Rough figures, taken from calculations and perturbed at random.

The approximate HSE06 hybrid DFT data give the transition level ε(3-/-) measured from the VBM for a nearest-neighbor Va_{Zr}–Ta_{Hf} pair in ZrHfO4 (Pc, an ordered alloy) (remark: Ta_Hf–v_Zr can rearrange into a lower defect) as about 1.2 eV.
The value we adopt for the approximate r2SCAN+rVV10 with HSE06 band edges band offset CBM(SrSi6N8) − CBM(BaZrO3) of the Imm2 SrSi6N8(100)/Pm-3m BaZrO3(100) interface is about 0.3 eV.
For a nearest-neighbor O_{i}–Si_{La} pair in hexagonal La2O3 (P-3m1) (remark: the host may rearrange around O_i(+2)), the approximate PBE0 association energy (positive = bound) for (Si_{La}-O_{i})[3+] formed from Si_{La}[+] + O_{i}[2+] is about -0.3 eV.
For a nearest-neighbor O_{i}–Ge_{Y} pair in bixbyite Y2O3, we find the approximate r2SCAN meta-GGA metastable transition level ε(0/+) measured from the VBM to be about 1.22 eV.
If approximate r2SCAN (VASP, on a learned potential's structure, coarse mesh) is used for the (110) twist grain boundary (Σ = 3) of Cu with C inserted interstitially in cavity 1, the resulting grain boundary segregation energy per defect is -0.7 eV.
